Neural-network predictions for real and hypothetical materials (not simulated directly)

When CsKCd$_{2}$In$_{2}$Br$_{12}$ (space group P2$_{1}$2$_{1}$2$_{1}$) is calculated with ML-r²SCAN+rVV10, the widest gap in the phonon density of states is 24 cm^-1.

When Co2TiSn (space group Fm-3m) is calculated with ML-r²SCAN, the widest gap in the phonon density of states is 3 cm^-1.